Learned estimates of DFT results for possibly hypothetical materials

When SbCu on amorphous ZrO2 is calculated with ML-r²SCAN (remark: a learned potential made the glass), the rigid work of separation is 0.26 J/m^2. We ran ML-r²SCAN on the a-ZrO$_{2}$/crystalline Pt$_{3}$Tc interface (remark: a learned potential made the glass) and found that its rigid work of separation is 1.92 J/m^2. When the a-SiO$_{2}$/ZrY interface is calculated with ML-r²SCAN (remark: a learned potential made the glass), the rigid work of separation is 3.10 J/m^2. When the a-Al$_{2}$O$_{3}$/largely disordered CdPt interface, with 2 O/nm² at the interface is calculated with ML-r²SCAN (remark: a learned potential made the glass), the rigid work of separation is 2.29 J/m^2.